Estimated by a model fitted to DFT

AgAuF₄(100) with a ScAs(100) overlayer by ML-predicted r²SCAN+rVV10 (remark: this method failed a lab check: work of separation) -> work of separation per unit area 2.41 J/m²
LiRhO₂(101̄4) with a CsAu(100) overlayer by ML-predicted r²SCAN+rVV10 -> work of separation per unit area 0.76 J/m²
P4/mmm MnIr(110) on I4/mmm La2O2Te(101) by ML-predicted r²SCAN+rVV10 (remark: this method failed a lab check: work of separation) -> work of separation per unit area 1.28 J/m²
CuAlS₂(110) with a ScRh₃(100) overlayer by ML-predicted r²SCAN+rVV10 (remark: this method failed a lab check: work of separation) -> work of separation per unit area 2.2 J/m²